Machine-learning estimates, not calculations

{"formula": "Zr(10-11) (P63/mmc) deposited on Cd(0001) (P63/mmc)", "xc": "ML-estimated r2SCAN+rVV10", "work of separation [J/m²]": 2.31}
{"formula": "Mo(100) (Im-3m) deposited on ScSb(100) (Fm-3m)", "xc": "ML-estimated r2SCAN+rVV10", "work of separation [J/m²]": 2.69}
{"formula": "Ir(110) (Fm-3m) deposited on CrB4(100) (Pnnm)", "xc": "ML-estimated r2SCAN+rVV10", "work of separation [J/m²]": 5.23}
{"formula": "TaN(100) (Fm-3m) deposited on CuS(0001) (P63/mmc)", "xc": "ML-estimated r2SCAN+rVV10", "work of separation [J/m²]": 2.29}
{"formula": "Nb4N5(100) (I4/m) deposited on ScGe(111) (Cmcm)", "xc": "ML-estimated r2SCAN+rVV10", "work of separation [J/m²]": 1.94}
{"formula": "Pbca HfO2(010) on P41212 SiO2(001)", "xc": "ML-estimated r2SCAN+rVV10", "work of separation [J/m²]": 3.45}
{"formula": "Fe4N(111) (Pm-3m) deposited on ZrB2(0001) (P6/mmm)", "xc": "ML-estimated r2SCAN+rVV10", "work of separation [J/m²]": 5.52}
{"formula": "NbSb2(001) (C2/m) deposited on CdO(100) (Fm-3m)", "xc": "ML-estimated r2SCAN+rVV10", "remark": "this method failed a lab check: work of separation", "work of separation [J/m²]": 2.15}
{"formula": "NiGe(011) (Pnma) deposited on YCo5(0001) (P6/mmm)", "xc": "ML-estimated r2SCAN+rVV10", "work of separation [J/m²]": 3.24}
{"formula": "YGe3(010) (Cmcm) deposited on ScAuSn(100) (F-43m)", "xc": "ML-estimated r2SCAN+rVV10", "remark": "this method failed a lab check: work of separation", "work of separation [J/m²]": 1.89}
{"formula": "LuRh2(100) (Fd-3m) deposited on FeNi(100) (P4/mmm)", "xc": "ML-estimated r2SCAN+rVV10", "work of separation [J/m²]": 3.99}
{"formula": "R32 Ni3Se2(01-12) on Fd-3m LiGa(110)", "xc": "ML-estimated r2SCAN+rVV10", "work of separation [J/m²]": 1.6}
{"formula": "SbI3(01-12) (R-3) deposited on KSmS2(0001) (R-3m)", "xc": "ML-estimated r2SCAN+rVV10", "work of separation [J/m²]": 0.31}
{"formula": "Pnnm InS(100) on Fm-3m SrF2(110)", "xc": "ML-estimated r2SCAN+rVV10", "work of separation [J/m²]": 0.5}
{"formula": "P63/mmc PtSn(10-10) on P63/mmc Zr3Al3C5(0001)", "xc": "ML-estimated r2SCAN+rVV10", "work of separation [J/m²]": 2.12}
{"formula": "I4/m Ti5Te4(110) on Cmcm YGe(010)", "xc": "ML-estimated r2SCAN+rVV10", "work of separation [J/m²]": 1.08}
{"formula": "V2AlC(10-10) (P63/mmc) deposited on MgAu(110) (Pm-3m)", "xc": "ML-estimated r2SCAN+rVV10", "work of separation [J/m²]": 1.7}
{"formula": "Hf3Si2(110) (P4/mbm) deposited on ZnTe(110) (F-43m)", "xc": "ML-estimated r2SCAN+rVV10", "remark": "this method failed a lab check: work of separation", "work of separation [J/m²]": 2.11}
{"formula": "NbIr3(100) (Pm-3m) deposited on Cd(0001) (P63/mmc)", "xc": "ML-estimated r2SCAN+rVV10", "work of separation [J/m²]": 3.23}
{"formula": "La(111)/La2SiO5(−101) stack", "xc": "ML-estimated r2SCAN+rVV10", "remark": "this method failed a lab check: a work of adhesion's change between two substrates", "work of separation [J/m²]": 1.22}
{"formula": "Cmcm DyCl3(010) on C2/m MgMoO4(110)", "xc": "ML-estimated r2SCAN+rVV10", "work of separation [J/m²]": 0.23}
{"formula": "Ce(111)/B-ended NbB2(0001) stack", "xc": "ML-estimated r2SCAN+rVV10", "remark": "this method has passed no lab check, and failed one on pairs that react", "work of separation [J/m²]": 4.97}
{"formula": "YbPd(111) (Pm-3m) deposited on Fe2O3(01-12) (R-3c)", "xc": "ML-estimated r2SCAN+rVV10", "remark": "this method failed a lab check: work of separation", "work of separation [J/m²]": 2.1}
{"formula": "SrNb4O6(001) (P4/mmm) deposited on KErTe2(10-14) (R-3m)", "xc": "ML-estimated r2SCAN+rVV10", "remark": "this method failed a lab check: work of separation", "work of separation [J/m²]": 0.99}
{"formula": "ThIr5(11-21) (P6/mmm) deposited on HoTl(111) (Pm-3m)", "xc": "ML-estimated r2SCAN+rVV10", "work of separation [J/m²]": 3.89}
{"formula": "TiAl(101)/Si-ended Mo5Si3(110) stack", "xc": "ML-estimated r2SCAN+rVV10", "remark": "this method has passed no lab check, and failed one on pairs that react", "work of separation [J/m²]": 3.41}
{"formula": "Ni3Sn4(001) (C2/m) deposited on SrTl(100) (Pm-3m)", "xc": "ML-estimated r2SCAN+rVV10", "work of separation [J/m²]": 1.72}
{"formula": "CuAu3(111) (Pm-3m) deposited on SnWO4(010) (Pnna)", "xc": "ML-estimated r2SCAN+rVV10", "remark": "this method failed a lab check: work of separation", "work of separation [J/m²]": 0.83}
{"formula": "HfGe2(001) (Cmcm) deposited on Ti2O3(01-12) (R-3c)", "xc": "ML-estimated r2SCAN+rVV10", "work of separation [J/m²]": 1.67}
{"formula": "CaSnO3(001) (Pnma) deposited on Na2PtO2(010) (Immm)", "xc": "ML-estimated r2SCAN+rVV10", "work of separation [J/m²]": 1.07}
{"formula": "PrB6(111) (Pm-3m) deposited on K2Pt(110) (Fm-3m)", "xc": "ML-estimated r2SCAN+rVV10", "remark": "this method failed a lab check: work of separation", "work of separation [J/m²]": 1.04}
{"formula": "Ti3AlN(110) (Pm-3m) deposited on YbSi2(11-21) (P6/mmm)", "xc": "ML-estimated r2SCAN+rVV10", "work of separation [J/m²]": 3.85}